Neural-network predictions (not calculations)

ML-HSE06 + spin-orbit coupling run on Al0.625Ga0.375P/Al0.3125Ga0.6875P on Al0.75Ga0.25P(001) (remark: this method failed a lab check) finished: valence-band edge of Al0.625Ga0.375P above that of Al0.3125Ga0.6875P = -0.19 eV
ML-HSE06 + spin-orbit coupling run on Al0.6875Ga0.3125Sb/In0.9375Al0.0625As on InP(001) (remark: this method failed a lab check) finished: valence-band edge of Al0.6875Ga0.3125Sb above that of In0.9375Al0.0625As = 0.51 eV
ML-HSE06 + spin-orbit coupling run on interface of Si with GaAs, (110) orientation, at the in-plane lattice constant of GaAs (remark: this method failed a lab check) finished: valence-band edge of Si above that of GaAs = -0.06 eV
ML-HSE06 + spin-orbit coupling run on interface of Al0.8125In0.1875As with InP, (001) orientation, at the in-plane lattice constant of InAs0.5625P0.4375 (remark: this method failed a lab check) finished: valence-band edge of In0.1875Al0.8125As above that of InP = 0.13 eV
ML-HSE06 + spin-orbit coupling run on interface of In0.3125Al0.3125Ga0.375N with GaN, (10−10) orientation, at the in-plane lattice constant of GaN (remark: this method failed a lab check) finished: valence-band edge of In0.3125Al0.3125Ga0.375N above that of GaN = 0.08 eV
ML-HSE06 + spin-orbit coupling run on interface of In0.5625Ga0.4375As0.875P0.125 with Mg0.6875Cd0.3125Se, (001) orientation, at the in-plane lattice constant of Zn0.125Cd0.875Se (remark: this method failed a lab check) finished: valence-band edge of In0.5625Ga0.4375As0.875P0.125 above that of Cd0.3125Mg0.6875Se = 1.40 eV
ML-HSE06 + spin-orbit coupling run on interface of Sn0.125Ge0.875 with Al0.75Ga0.25As0.75Sb0.25, (001) orientation, at the in-plane lattice constant of Si0.5Ge0.5 (remark: this method failed a lab check) finished: valence-band edge of Ge0.875Sn0.125 above that of Al0.75Ga0.25As0.75Sb0.25 = 0.86 eV
ML-HSE06 + spin-orbit coupling run on interface of Al0.5625Ga0.4375As0.9375P0.0625 with Ge, (001) orientation, at the in-plane lattice constant of GaAs (remark: this method failed a lab check) finished: valence-band edge of Al0.5625Ga0.4375As0.9375P0.0625 above that of Ge = -0.97 eV